Estimates for ideal, clean interfaces

estimated r2SCAN+rVV10 gives I4/mmm NbGa$_3$(001)/Fd$\bar{3}$m LuIr$_2$(110) a work of separation of 4.15 J/m². estimated r2SCAN+rVV10 gives Pnma SrHfO3(010) on Pm-3m KMgF3(100) a work of separation of 2.07 J/m². estimated r2SCAN+rVV10 predicts that Fm$\bar{3}$m ZrN(100)/F$\bar{4}$3m SiC(100) (remark: this method failed a lab check: work of separation) has a work of separation of 3.55 J/m². estimated r2SCAN+rVV10 predicts that Fm$\bar{3}$m TaC(100)/P6/mmm CoSn(0001) has a work of separation of 3.02 J/m². estimated r2SCAN+rVV10 predicts that P$\bar{6}$2m TaN(10$\bar{1}$0)/R$\bar{3}$c GaF$_3$(01$\bar{1}$2) (remark: this method failed a lab check: work of separation) has a work of separation of 2.2 J/m². estimated r2SCAN+rVV10 gives I$\bar{4}$ ZnIn$_2$Te$_4$(100)/Fm$\bar{3}$m GeTe(110) a work of separation of 0.32 J/m². estimated r2SCAN+rVV10 gives P4$_2$/mnm MoO$_2$(101)/I$\bar{4}$2m Zr$_3$GeO$_8$(101) (remark: this method failed a lab check: work of separation) a work of separation of 2.31 J/m². estimated r2SCAN+rVV10 predicts that P6$_3$mc Ru$_7$B$_3$(10$\bar{1}$0)/P6$_3$/mmc BaAgP(0001) (remark: this method failed a lab check: work of separation) has a work of separation of 2.13 J/m². estimated r2SCAN+rVV10 gives Fm$\bar{3}$m Ag(110)/C2/m Pt$_3$Si(10$\bar{1}$) a work of separation of 2.57 J/m². estimated r2SCAN+rVV10 gives P6/mmm YCu5(10-10) on P-3m1 SnS2(0001) (remark: this method failed a lab check: work of separation) a work of separation of 2.58 J/m². estimated r2SCAN+rVV10 predicts that Pm$\bar{3}$m LaZn(110)/R$\bar{3}$c LaCuO$_3$(11$\bar{2}$0) has a work of separation of 5.49 J/m². estimated r2SCAN+rVV10 gives Pm$\bar{3}$m SrHg(110)/P6$_3$mc GaN(11$\bar{2}$0) (remark: this method failed a lab check: work of separation) a work of separation of 1.41 J/m². estimated r2SCAN+rVV10 predicts that P2$_1$3 CoSi(111)/F$\bar{4}$3m BP(111)A (remark: this method failed a lab check: work of separation) has a work of separation of 3.42 J/m². estimated r2SCAN+rVV10 gives I41/amd Sn(101) on Imm2 Cu2SnTe3(010) a work of separation of 0.56 J/m². estimated r2SCAN+rVV10 predicts that paratellurite-type TeO$_2$(101) with a Bi(0001) overlayer (remark: this method failed a lab check: a work of adhesion's change between two substrates) has a work of separation of 0.27 J/m². estimated r2SCAN+rVV10 predicts that Pnma CaZrO$_3$(010)/I$\bar{4}$ ZnGa$_2$Se$_4$(100) has a work of separation of 0.49 J/m².